Task: estimate the ML-r2SCAN+rVV10 result for Ga3PO7(11-20) [R3m] with a Sr2ZnN2(110) [I4/mmm] overlayer (remark: this method failed a lab check).
Answer: work of separation 2.25 J/m²

Task: estimate the ML-r2SCAN+rVV10 result for SiO2(10-10) [P3_221] with a Ba3SnO(100) [Pm-3m] overlayer, coincidence cell 3 (remark: this method failed a lab check).
Answer: work of separation 2.71 J/m²

Task: estimate the ML-r2SCAN+rVV10 result for Ta(100) [Im-3m] with a TaC(100) [Fm-3m] overlayer (remark: this method failed a lab check).
Answer: work of separation 4.55 J/m²

Task: estimate the ML-r2SCAN+rVV10 result for Fdd2 Au2O3(010) on Pnma Sb2Se3(101) (remark: this method failed a lab check).
Answer: work of separation 1.77 J/m²

Q: What does ML-r2SCAN+rVV10 give for I4/mmm Pt2Si(101) on Fm-3m VN(100) (remark: this method failed a lab check)?
A: The work of separation is 1.59 J/m².

Q: What does ML-r2SCAN+rVV10 give for Fd-3m Ca2Nb2O7(110) on P21/c SrNb2O6(010) (remark: this method failed a lab check)?
A: The work of separation is 1.14 J/m².

Task: estimate the ML-r2SCAN+rVV10 result for Fm-3m LaTe(100) on R-3m NaLuS2(10-14) (remark: this method failed a lab check).
Answer: work of separation 0.63 J/m²

Q: What does ML-r2SCAN+rVV10 give for GeAsSe(001) [Pnna] with a Nb2Se3(10-1) [P2_1/m] overlayer (remark: this method failed a lab check)?
A: The work of separation is 0.28 J/m².